## Sr3W2O9 (R-3c, rhombohedral)
ML-r2SCAN results
formation energy from the elements: -2.88 eV/atom

## Na2V4O11 (C2/m, monoclinic)
ML-r2SCAN results
remark: without LO-TO splitting
highest Γ-point phonon frequency: 1060 cm-1

## CuMg2SnSe4 (I-42m, tetragonal)
ML-r2SCAN results
bulk elastic modulus: 48.2 GPa

## tetragonal ZnGeAs2(100)/trigonal MgCl2(0001) heterostructure
ML-r2SCAN+rVV10 with HSE06 band edges results
valence band offset (ZnGeAs2 relative to MgCl2): 4.21 eV

## Ra2DyNbO6 (Fm-3m, cubic)
ML-r2SCAN results
hole mass: 2.36 m0

## Ru(0001)/1L-phosphorene junction
ML-r2SCAN+rVV10 with HSE06 band edges results
remark: this method failed a lab check
Ec − EF at the interface: 0.51 eV

## Y2CuO4 (C2/m, monoclinic), (100) facet
ML-r2SCAN results
ionization potential (IP): 6.03 eV

## Pd2GeP2Se (P-1, triclinic)
ML-r2SCAN+rVV10 results
shear modulus μ: 50 GPa

## SrCa3S4 (R-3m)
ML-r2SCAN, quasi-harmonic to first order results
mean linear thermal expansion coefficient at 300 K from r2SCAN: 13.2 ppm/°C

## LiNbO3-type magnesium metastannate, neutral O vacancy defect (Vac_O), in the oxygen-rich limit
ML-r2SCAN results
formation energy E_f: 4.75 eV

## magnesium dititanate (MgTi2O5) (Pbam, orthorhombic), evaluated at temperature T = 300 K
ML-r2SCAN results
lattice thermal conductivity κl in the absence of isotopic disorder: 3.9 W m⁻¹ K⁻¹

## amorphous As29Al47Se24
ML-r2SCAN with HSE06's shift results
remark: a learned potential made the glass; this method failed a lab check
estimated Tauc gap: 2.02 eV